Machine-learning estimates, not calculations

At the ML-estimated r2SCAN level, the C–vacancy pair moving on the As sublattice in zinc-blende gallium arsenide (net charge 0) shows a migration barrier of 2.59 eV.

According to ML-predicted HSE06, Y on the Si site neighboring a Si-on-N antisite (Y$_\text{Si}$–Si$_\text{N}$) in β-silicon nitride has a complex binding energy (Si$_\text{N}$[1+] + Y$_\text{Si}$[1−] → (Si$_\text{N}$-Y$_\text{Si}$)[0], positive = bound) of 0.72 eV.

At the ML-HSE06 level, interstitial F neighboring Na on the In site (F$_\text{i}$–Na$_\text{In}$) in cubic indium phosphide (space group #216) (remark: shallow levels aren't counted) shows an ε(1+/0) − E$_v$ of 0.13 eV.

At the surrogate HSE06 level, Ga on the O site neighboring F on the O site (Ga$_\text{O}$–F$_\text{O}$) in c-indium(III) oxide shows a complex binding energy (F$_\text{O}$[1+] + Ga$_\text{O}$[3+] → (F$_\text{O}$-Ga$_\text{O}$)[4+], positive = bound) of -0.64 eV.

At the ML-estimated HSE06 level, Re on the Ca site neighboring Cl on the F site (Re$_\text{Ca}$–Cl$_\text{F}$) in fluorite calcium fluoride shows a complex binding energy (Cl$_\text{F}$[1+] + Re$_\text{Ca}$[3+] → (Cl$_\text{F}$-Re$_\text{Ca}$)[4+], positive = bound) of -0.64 eV.

At the surrogate HSE06 level, interstitial Li neighboring W on the Hf site (Li$_\text{i}$–W$_\text{Hf}$) in ordered Hf$_{0.5}$Zr$_{0.5}$O$_2$ (space group #7) (an ordered alloy) (remark: shallow levels aren't counted) shows an ε(2+/1+) − E$_v$ of 3.34 eV.

According to ML-HSE06, Si on N's site next to interstitial F in wurtzite GaN (space group P63mc) (remark: shallow levels aren't counted) has an ε(0/1−) − E$_v$ of 2.12 eV.

According to ML-predicted HSE06, Ge on the Zr site neighboring Ba on the Zr site (Ge$_\text{Zr}$–Ba$_\text{Zr}$) in monoclinic zirconium dioxide (remark: shallow levels aren't counted) has an ε(0/2−) − E$_v$ of 1.85 eV.

At the surrogate HSE06 level, Hf on B's site next to Si on B's site in h-BN (space group P63/mmc) shows a complex binding energy (neutral defects, positive = bound) of 1.8 eV.

At the estimated HSE06 level, interstitial K neighboring La on the Zn site (K$_\text{i}$–La$_\text{Zn}$) in wurtzite zinc oxide shows a complex binding energy (E$_F$ at the VBM, positive = bound) of -0.41 eV.

At the estimated HSE06 level, interstitial O neighboring interstitial K (O$_\text{i}$–K$_\text{i}$) in 2H-aluminum nitride shows a complex binding energy (K$_\text{i}$[1+] + O$_\text{i}$[0] → (K$_\text{i}$-O$_\text{i}$)[1+], positive = bound) of 0.58 eV.

At the estimated r2SCAN level, interstitial Ge (Ge$_\text{i}$) diffusion in zircon-type hafnium silicate (doubly positive) shows a migration barrier of 0.74 eV.

At the estimated HSE06 level, interstitial Co next to interstitial Fe in monoclinic HfO2 (space group P21/c) (remark: shallow levels aren't counted) shows an E$_c$ − ε(4+/3+) of 3.8 eV.

According to ML-predicted r2SCAN, Sb migration by the interstitial mechanism in Al2O3 (space group R-3c) (corundum, charge 0) has a migration barrier of 1.56 eV.

According to ML-estimated HSE06, Si on the W site neighboring Se on the S site (Si$_\text{W}$–Se$_\text{S}$) in 2H-tungsten disulfide has a complex binding energy (E$_F$ at the VBM, positive = bound) of -0.06 eV.

According to ML-estimated r2SCAN, Au migration by the interstitial mechanism in YF3 (space group Pnma) (orthorhombic, charge -1) has a migration barrier of 1.05 eV.

According to ML-estimated HSE06, P on the O site neighboring P on the O site (P$_\text{O}$–P$_\text{O}$) in cubic yttria (remark: shallow levels aren't counted) has an ε(0/2−) − E$_v$ of 3.74 eV.

According to ML-HSE06, In on the C site neighboring B on the C site (In$_\text{C}$–B$_\text{C}$) in 4H-silicon carbide has a complex binding energy (neutral defects, positive = bound) of 1.59 eV.

At the surrogate r2SCAN level, interstitial vanadium diffusion in diamond-cubic germanium (net charge 0) shows a migration barrier of 0.85 eV.

According to surrogate HSE06, Nb on the Si site neighboring B on the Si site (Nb$_\text{Si}$–B$_\text{Si}$) in quartz (silica) (space group #154) has a complex binding energy (E$_F$ at the CBM, positive = bound) of -0.49 eV.

According to surrogate r2SCAN, interstitial Mo (Mo$_\text{i}$) diffusion in diamond-cubic carbon (doubly positive) has a migration barrier of 3.38 eV.

At the ML-predicted HSE06 level, a Zr-on-O antisite neighboring W on the Zr site (Zr$_\text{O}$–W$_\text{Zr}$) in zircon (ZrSiO$_4$) (remark: shallow levels aren't counted) shows an ε(2−/3−) − E$_v$ of 6.16 eV.

According to ML-predicted HSE06, Ni on the Al site neighboring Ca on the Al site (Ni$_\text{Al}$–Ca$_\text{Al}$) in rhombohedral LAO (space group #167) has a complex binding energy (Ca$_\text{Al}$[1+] + Ni$_\text{Al}$[2+] → (Ca$_\text{Al}$-Ni$_\text{Al}$)[3+], positive = bound) of 0.17 eV.

At the ML-estimated HSE06 level, a B self-interstitial neighboring Cd on the B site (B$_\text{i}$–Cd$_\text{B}$) in cubic boron arsenide (space group #216) shows a complex binding energy (Cd$_\text{B}$[1−] + B$_\text{i}$[1+] → (Cd$_\text{B}$-B$_\text{i}$)[0], positive = bound) of 1.13 eV.

According to surrogate HSE06, Ta on Si's site next to interstitial Mn in diamond cubic Si (space group Fd-3m) has a complex binding energy (neutral defects, positive = bound) of 0.84 eV.

According to ML-estimated HSE06, an O self-interstitial neighboring N on the O site (O$_\text{i}$–N$_\text{O}$) in β-gallium(III) oxide has a complex binding energy (E$_F$ at the CBM, positive = bound) of -0.59 eV.

According to ML-HSE06, Sc on La's site next to interstitial Mn in hexagonal La2O3 (space group P-3m1) (remark: shallow levels aren't counted) has an ε(2+/1+) − E$_v$ of 2.79 eV.

At the ML-HSE06 level, Na on the Ga site neighboring Cl on the Sb site (Na$_\text{Ga}$–Cl$_\text{Sb}$) in cubic gallium antimonide shows a complex binding energy (E$_F$ at the VBM, positive = bound) of 1.71 eV.

At the estimated HSE06 level, Re on Mg's site next to interstitial vanadium (V, which isn't a vacancy) in MgO (space group Fm-3m) (remark: shallow levels aren't counted) shows an ε(0/1−) − E$_v$ of 5.92 eV.

According to surrogate HSE06, In on Si's site next to In on Si's site in zinc-blende SiGe (space group F-43m) (an ordered alloy) has a complex binding energy (In$_\text{Si}$[1−] + In$_\text{Si}$[1−] + h⁺ → (In$_\text{Si}$-In$_\text{Si}$)[1−], positive = bound) of -0.13 eV.

According to estimated HSE06, C on Ge's site next to Sb on Ge's site in rutile GeO2 (space group P42/mnm) has a complex binding energy (C$_\text{Ge}$[0] + Sb$_\text{Ge}$[1+] → (C$_\text{Ge}$-Sb$_\text{Ge}$)[1+], positive = bound) of 0.36 eV.

According to surrogate r2SCAN, the Ni–vacancy pair moving on the Sc sublattice in bixbyite scandia (doubly negative) has a migration barrier of 2.35 eV.